| Compound | Space group | Functional | Birefringence at long wavelengths |
|---|---|---|---|
| BaCeCl6 | R3m, no. 160 | ML-r²SCAN+rVV10 shifted to the HSE06 gap | 0.028 |